Machine-learning estimates, not calculations

R-3m LaSb5O12(10-14) on Fm-3m Rb2SnCl6(110) by ML-predicted r²SCAN+rVV10 → work of separation 0.38 J/m²
Rb2PtC2(10-10) [P-3m1] deposited on CuCl(110) [F-43m] by ML-predicted r²SCAN+rVV10 → work of separation 0.49 J/m²
FeRh(110) [Pm-3m] deposited on TbMg(110) [Pm-3m] by ML-predicted r²SCAN+rVV10 → work of separation 2.88 J/m²
LaSe(100) [Fm-3m] deposited on CoGa3(001) [P42/mnm] by ML-predicted r²SCAN+rVV10 → work of separation 1.89 J/m²
P63/mmc Ru(0001) on F-43m GaP(110) by ML-predicted r²SCAN+rVV10 (remark: this method failed a lab check: work of separation) → work of separation 3.03 J/m²
Ag(001) on a NiSi(210) substrate by ML-predicted r²SCAN+rVV10 (remark: this method has passed no lab check, and failed one on pairs that react) → work of separation 2.24 J/m²
P63/mmc Mg(10-11) on I41/amd ScPO4(100) by ML-predicted r²SCAN+rVV10 (remark: this method failed a lab check: work of separation) → work of separation 0.86 J/m²
Li(110) on a NiSi(011) substrate by ML-predicted r²SCAN+rVV10 (remark: this method has passed no lab check, and failed one on pairs that react) → work of separation 2.6 J/m²
La2O3(01-11) [P-3m1] deposited on AlNbO4(001) [C2/m] by ML-predicted r²SCAN+rVV10 → work of separation 1.21 J/m²
Au(100) [Fm-3m] deposited on YCuO2(10-10) [P63/mmc] by ML-predicted r²SCAN+rVV10 (remark: this method failed a lab check: work of separation) → work of separation 1.13 J/m²
Ag2O(110) [Pn-3m] deposited on LaInO3(100) [Pnma] by ML-predicted r²SCAN+rVV10 → work of separation 1.25 J/m²
P42/mnm Ti2N(110) on Fd-3m PrPt2(110) by ML-predicted r²SCAN+rVV10 → work of separation 3.97 J/m²
CrO2(101) [P42/mnm] deposited on Pd3Te2(021) [Cmcm] by ML-predicted r²SCAN+rVV10 → work of separation 1.16 J/m²
HfRu(110) [Pm-3m] deposited on Nb2Se(100) [C2/m] by ML-predicted r²SCAN+rVV10 → work of separation 2.68 J/m²
Al(111) on a CaWO4(001) substrate by ML-predicted r²SCAN+rVV10 (remark: this method failed a lab check: a work of adhesion's change between two substrates) → work of separation 0.49 J/m²
P-3m1 BaMg2P2(0001) on R-3 YI3(0001) by ML-predicted r²SCAN+rVV10 → work of separation 0.27 J/m²
Ho(10-10) [P63/mmc] deposited on Sr2ZnN2(001) [I4/mmm] by ML-predicted r²SCAN+rVV10 (remark: this method failed a lab check: work of separation) → work of separation 1.69 J/m²
RuO2(110) [P42/mnm] deposited on Na(100) [Im-3m] by ML-predicted r²SCAN+rVV10 → work of separation 2.12 J/m²
FePt(001) [P4/mmm] deposited on ZrSe3(001) [P21/m] by ML-predicted r²SCAN+rVV10 (remark: this method failed a lab check: work of separation) → work of separation 2.04 J/m²
Ba3P4(010) [Fdd2] deposited on InGaP2(100) [P-4m2] [zincblende (110)] by ML-predicted r²SCAN+rVV10 → work of separation 0.98 J/m²
NdOCl(001) [P4/nmm] deposited on CdS(110) [F-43m] by ML-predicted r²SCAN+rVV10 → work of separation 0.4 J/m²
TiRu(111) [Pm-3m] deposited on LiBr(110) [Fm-3m] by ML-predicted r²SCAN+rVV10 (remark: this method failed a lab check: work of separation) → work of separation 0.95 J/m²
Pm-3m TbZn(100) on Fd-3m YPt2(111) by ML-predicted r²SCAN+rVV10 → work of separation 3.63 J/m²
NbIr(110) [P4/mmm] deposited on Al(111) [Fm-3m] by ML-predicted r²SCAN+rVV10 → work of separation 4.16 J/m²